## Pa2O5 (protactinium(V) oxide) (C2/c), (110) slab
ML-DFT (r2SCAN) results
surface formation energy: 1.02 J m-2

## amorphous Si63Ta30Al7 oxide
ML-DFT (r2SCAN) results
remark: a learned potential made the glass
formation energy per atom: -2.94 eV atom⁻¹

## Rh(111)/BAs(110) stack
ML-r2SCAN+rVV10 with HSE06 band edges results
Ec − EF at the interface: 1.55 eV

## P63/mmc WS2(0001) on Fd-3m C(111)
ML-r2SCAN+rVV10 with HSE06 band edges results
barrier height for holes going from WS2 to C: 1.21 eV

## CeGdZn2As2O2 (P4mm)
ML-r2SCAN0 results
estimated electronic band gap: 1.89 eV

## amorphous Ge32As5Se63
ML-r2SCAN+D3 results
remark: a learned potential made the glass
estimated bandgap energy with band tails omitted: 1.62 eV

## ErPt3 on Ge(110)
ML-r2SCAN with HSE06 band edges results
remark: this method failed a lab check; 4f levels left out
Ec − EF at the interface: 0.63 eV

## Na8ZrO6 (R-3)
ML-r2SCAN, quasi-harmonic to first order results
r²SCAN orientation-averaged coefficient of linear thermal expansion at 300 K: 20.3 ppm/K

## Hf3TiN (Pm-3m)
ML-DFT (r2SCAN) results
resistivity ρ at 300 K: 62 μΩ-cm

## Sr3Nb2Al4Fe (P2)
ML-hybrid DFT (HSE06) results
estimated electronic band gap: 0.00 eV

## amorphous 59.6ZrO2·28.1HfO2·12.4Ga2O3
ML-r2SCAN+rVV10 results
remark: a learned potential made the glass
mass per unit volume: 6.49 g/cc

## β-(AlxGa1−x)2O3 (x = 0.375)/β-(AlxGa1−x)2O3 (x = 0.75) heterojunction, coherently strained to (010)-oriented β-Al1.25In0.25Ga0.5O3
an ML model of a dielectric-dependent hybrid+SOC results
remark: this method failed a lab check
barrier height for electrons going from β-Al0.75Ga1.25O3 to β-Al1.5Ga0.5O3: 0.72 eV

## a-Si10As22Sb16Te3S49
ML-r2SCAN+D3 results
remark: a learned potential made the glass
formation energy per atom: -0.24 eV atom⁻¹

## BaEu2(PO4)2 (R-3m)
ML-r2SCAN, quasi-harmonic to first order results
r²SCAN orientation-averaged coefficient of linear thermal expansion at 300 K: 15.0 ppm/K

## TiOI2 (Cmc21)
ML-hybrid DFT (HSE06) results
estimated electronic band gap: 1.57 eV

## Li2GeN2 (I4/mmm), N vacancy
ML-hybrid DFT (HSE06) results
remark: further charges may be stable
ε(0/-) − Ev: 3.11 eV